{"compound": "Pb4AgO4Cl", "space_group": "No. 85", "method": "ML-r2SCAN+rVV10", "remark": "without LO-TO splitting", "highest Γ-point phonon frequency [cm-1]": 533}
{"compound": "ZnSiAs2", "space_group": "No. 76", "method": "ML-r²SCAN", "average LTC at 300 K excluding isotope scattering, from r2SCAN Boltzmann transport calculations [W/m-K]": 18}
{"compound": "GaAsSb (Sb fraction 0.5)/InAlAs (In fraction 0.25) heterojunction on GaAs(110)", "method": "ML-HSE06+SOC", "remark": "this method failed a lab check", "barrier height for holes going from GaAs0.5Sb0.5 to In0.25Al0.75As [eV]": 1.0}
{"compound": "AgBeCs2H5", "space_group": "No. 2", "method": "ML-r²SCAN", "m_h [m_0]": 2.0}
{"compound": "AlAcBaO4(103) surface", "space_group": "No. 19", "method": "ML-RPBE", "RPBE adsorption energy of H [eV]": 0.0}
{"compound": "Mn5Ca3F25", "space_group": "No. 81", "method": "ML-r2SCAN+U", "heat of formation [eV/atom]": -3.0}
{"compound": "LaAgTe2", "space_group": "No. 122", "method": "ML-HSE06 with spin-orbit coupling where it matters", "average electron effective mass [m_0]": 0.7}
{"compound": "K2SeS4", "space_group": "No. 62", "system": "N(Se), Δμ at the growth limit of lowest defect ΔH_f", "method": "ML-r2SCAN with HSE06 band edges", "remark": "further charges may be stable", "formation energy for E_F in the middle of the band gap [eV]": 2.6}
{"compound": "SrHfSi3O9", "space_group": "P-6c2", "system": "neutral Si vacancy, Si-rich", "method": "ML-r²SCAN", "defect formation energy [eV]": 13.7}
{"compound": "In11Te16(001) surface", "space_group": "No. 115", "method": "ML-r2SCAN+rVV10", "surface formation energy [J/m^2]": 0.3}
{"compound": "Sr0.5Pb0.5ZrO3/Sr0.5Ca0.5Zr0.5Hf0.5O3 on CaZrS3(001)", "method": "an ML model of a dielectric-dependent hybrid+SOC", "remark": "this method failed a lab check", "barrier height for electrons going from Sr0.5Pb0.5ZrO3 to Sr0.5Ca0.5Zr0.5Hf0.5O3 [eV]": 0.7}
{"compound": "amorphous Ta2O5-doped ZrO2 (9.9 mol% Ta2O5)", "method": "ML-r²SCAN", "remark": "a learned potential made the glass", "static dielectric constant": 23}